Machine-learning estimates, not calculations

Interstitial tantalum diffusion in YF3 [Pnma] (orthorhombic, charge +5) was studied in estimated r2SCAN, where its migration barrier equals 2.56 eV.
Within ML-estimated HSE06, a vacant N site directly beside the V_N defect in β-Si3N4 is found to have an association energy for v_N(-2) + v_N(-1) → v_N–v_N(-3) of 0.6 eV.
A nearest-neighbor pair of Si in place of one In atom and B replacing an In atom in InGaZnO4 [P2/m] (an ordered alloy) was studied in ML-HSE06, where its binding energy of the +2 complex equals 0.38 eV.
Within ML-predicted HSE06, the N_O substitutional defect adjacent to the Hf monovacancy in ferroelectric orthorhombic HfO2 (remark: shallow levels aren't counted) is found to have a thermodynamic charge transition level (+3/0) from the valence band of 2.13 eV.
Within estimated HSE06, Hf on B's site next to P on B's site in h-BN [P63/mmc] is found to have a pair binding energy at total charge -2 of 1.36 eV.
Vacancy-mediated P diffusion in Al2O3 [R-3c] (corundum, on O's site, paired with a vacancy of O, charge -1) was studied in ML-estimated HSE06, where its energy barrier for diffusion (excluding formation) equals 4.91 eV.
Within ML-estimated HSE06, the nearest-neighbour configuration of one Cl atom in an interstitial position and Sr on the Ga sublattice in wurtzite GaN is found to have a binding energy for Sr_Ga(-1) + Cl_i(+1) → Sr_Ga–Cl_i(0) of 0.99 eV.
C at an O site next to an extra, interstitial Na atom in hexagonal La2O3 was studied in ML-HSE06 (remark: shallow levels aren't counted), where its +5/+3 level below the conduction band minimum equals 2.5 eV.
Within ML-predicted HSE06, the Te_S-H_i pair in 2H-WS2 [P63/mmc] is found to have a binding energy (attraction positive) for Te_S(0) + H_i(+1) → Te_S–H_i(+1) of 0.11 eV.
Within ML-HSE06, the As_Si-V_C complex in 3C-SiC is found to have an association energy for As_Si(+1) + v_C(+1) → As_Si–v_C(+2) of 0.58 eV.
A complex of Mo substituting for C and an O_i interstitial in diamond (C) was studied in estimated HSE06, where its binding energy when E_F lies at mid-gap equals 2.77 eV.
Within estimated HSE06, Nb on Mg's site next to Ti on Mg's site in rock-salt MgO (remark: shallow levels aren't counted) is found to have an energy of the +3/+2 transition above the valence band top of 3.31 eV.
The Na_i defect and the Au_Ge substitutional defect side by side in germanium was studied in ML-estimated HSE06, where its E_B (neutral) equals 1.05 eV.
Within surrogate HSE06, a complex of gold substituting for silicon and an extra, interstitial nickel atom in silicon (remark: shallow levels aren't counted) is found to have a E(0/-1) − E_VBM of 0.61 eV.
Within estimated HSE06, the Ga_Zn-Sb_Zn complex in B4 ZnO is found to have a fixed-charge binding energy for Ga_Zn(+1) + Sb_Zn(+2) → Ga_Zn–Sb_Zn(+3) of -0.86 eV.
Within surrogate HSE06, C on the Ga site paired with Zr at a Ga site in zinc-blende GaP (remark: shallow levels aren't counted) is found to have a transition level above valence band (0/-1) of 1.99 eV.
Within ML-HSE06, the C_N-Li_i pair in wurtzite AlN is found to have a binding energy of the neutral pair of 4.9 eV.
Cadmium substituting for indium next to substitutional silicon on the arsenic sublattice in CuAu-I ordered InGaAs2 (an ordered alloy) was studied in ML-HSE06, where its binding energy (positive if they attract) (between neutral defects) equals 0.02 eV.
The Al_Sc-Cl_O complex in bixbyite Sc2O3 was studied in ML-estimated HSE06, where its binding energy (positive if they attract) (between neutral defects) equals 1.05 eV.
Within ML-predicted HSE06, an extra, interstitial Be atom next to an extra, interstitial Ge atom in hexagonal GeO2 (remark: shallow levels aren't counted) is found to have a depth of the +2/0 level below the CBM of 1.27 eV.
Ba on Zr's site next to N on O's site in monoclinic ZrO2 was studied in estimated HSE06 (remark: shallow levels aren't counted), where its ε(+5/+3) above the valence band maximum equals 0.63 eV.
Within ML-HSE06, As substituting for Si next to a Fe atom at an interstitial site in α-quartz SiO2 (remark: shallow levels aren't counted) is found to have a (+3/+2) level measured from the valence band maximum of 0.28 eV.
Be on In's site next to Be on In's site in bixbyite In2O3 was studied in estimated HSE06, where its pair binding energy for a Fermi level at the conduction band's bottom equals -0.27 eV.
Vacancy-assisted As on O sites (with V_O) in the -1 charge state in Y2O3 (bixbyite) was studied in ML-r2SCAN, where its long-range migration barrier equals 2.98 eV.